# Surrogate-model predictions for known or invented materials (not simulated directly)

ML-r²SCAN+rVV10 gives CaGaBi2 (P4/nmm) a reflectivity (450 nm) of 63.2 %.
ML-DFT (r2SCAN) predicts that SrCu2Si3 (strontium copper silicide) (Cmcm) has a reflectivity (450 nm) of 47.4 %.
ML-DFT (r2SCAN) predicts that Mg2Ti7Ru4Pt (P4/mmm) has a reflectivity (450 nm) of 53.3 %.
ML-DFT (r2SCAN) gives Ti2CoPt intermetallic (P4/mmm) a reflectivity (450 nm) of 48.6 %.
ML-DFT (r2SCAN) predicts that Hf2CoAl8 intermetallic (P4/mmm) has a reflectivity (450 nm) of 50.0 %.
ML-DFT (r2SCAN) predicts that PtMg2 intermetallic (P6_3/mmc) has a reflectivity (450 nm) of 56.4 %.
ML-DFT (r2SCAN) gives Zn2Ni4As3 (zinc nickel arsenide) (C2/m) a reflectivity (450 nm) of 46.7 %.
ML-DFT (r2SCAN) predicts that Ba2PtPdN (barium platinum palladium nitride) (P-3) has a reflectivity (450 nm) of 39.3 %.
ML-r²SCAN+rVV10 predicts that Sr2NiGe (R-3m) has a reflectivity (450 nm) of 42.0 %.
ML-DFT (r2SCAN) gives Ba4P3Se (P6_3/mmc) a reflectivity (450 nm) of 24.9 %.
ML-DFT (r2SCAN) predicts that Sc8P3Se4S (R-3m) has a reflectivity (450 nm) of 25.8 %.
ML-DFT (r2SCAN) gives CaScRuS6 (calcium scandium ruthenium sulfide) (Pmmn) a reflectivity (450 nm) of 30.4 %.
ML-DFT (r2SCAN) predicts that Ta11V9WC5 (C2/m) has a reflectivity (450 nm) of 51.7 %.
ML-DFT (r2SCAN) gives Ca2RhAs2 (calcium rhodium arsenide) (C2/m) a reflectivity (450 nm) of 37.8 %.
ML-r²SCAN+rVV10 predicts that Sr2IrN (Immm) has a reflectivity (450 nm) of 40.1 %.
ML-DFT (r2SCAN) gives HfIrSi (P-62m) a reflectivity (450 nm) of 46.8 %.
ML-DFT (r2SCAN) predicts that Ba2AuGa3In4 intermetallic (P-4m2) has a reflectivity (450 nm) of 58.1 %.
ML-DFT (r2SCAN) predicts that Os3Ga intermetallic (Pm-3m) has a reflectivity (450 nm) of 61.2 %.
ML-DFT (r2SCAN) predicts that BaMgSn2 intermetallic (Pnma) has a reflectivity (450 nm) of 54.5 %.
ML-DFT (r2SCAN) gives Sc3Nb2Al5Fe2 (Pmm2) a reflectivity (450 nm) of 52.7 %.
ML-DFT (r2SCAN) predicts that ZrMg6Al intermetallic (Fmmm) has a reflectivity (450 nm) of 65.1 %.
ML-r²SCAN+rVV10 gives ScZrTe3 (scandium zirconium telluride) (C2/m) a reflectivity (450 nm) of 37.0 %.
ML-DFT (r2SCAN) gives Ho2Pt2Cd3 intermetallic (Cmmm) a reflectivity (450 nm) of 51.0 %.
ML-DFT (r2SCAN) gives Y3CuPtIn3 (P-6) a reflectivity (450 nm) of 48.7 %.
ML-DFT (r2SCAN) predicts that Ba2CrZnGa2 intermetallic (Ibam) has a reflectivity (450 nm) of 49.5 %.
ML-DFT (r2SCAN) gives Pt2Cu3Ag2 intermetallic (C2/m) a reflectivity (450 nm) of 56.0 %.
ML-DFT (r2SCAN) gives LaAl17CuPd3 intermetallic (Pm-3n) a reflectivity (450 nm) of 67.0 %.
ML-DFT (r2SCAN) gives Zr3ZnAl2 intermetallic (P4/mmm) a reflectivity (450 nm) of 49.0 %.
ML-r²SCAN+rVV10 predicts that CrTi3S8 (chromium titanium sulfide) (R-3m) has a reflectivity (450 nm) of 29.6 %.
ML-DFT (r2SCAN) predicts that V2NiIr5 intermetallic (Amm2) has a reflectivity (450 nm) of 68.7 %.
ML-DFT (r2SCAN) gives Ir8SnGa2 intermetallic (C2/m) a reflectivity (450 nm) of 61.0 %.
ML-DFT (r2SCAN) gives ScVPt2 (P4/mmm) a reflectivity (450 nm) of 49.4 %.